Estimated by a model fitted to DFT

We ran ML-estimated HSE06 hybrid DFT on an indium-for-hafnium substitution paired with a tantalum-for-hafnium substitution in polar orthorhombic hafnium oxide (Pca21, no. 29) (remark: shallow levels aren't counted) and found that its (-/2-) charge transition level above the VBM is 5.34 eV.

We ran ML-estimated HSE06 hybrid DFT on Sn on C's site next to a vacancy of Si in 4H-SiC (P63mc) (remark: shallow levels aren't counted) and found that its (0/-) charge transition level above the VBM is 1.61 eV.

When a silver-for-silicon substitution paired with the oxygen self-interstitial in low quartz (silica) is calculated with ML-predicted HSE06 hybrid DFT (remark: shallow levels aren't counted), the (+/0) charge transition level above the VBM is 1.26 eV.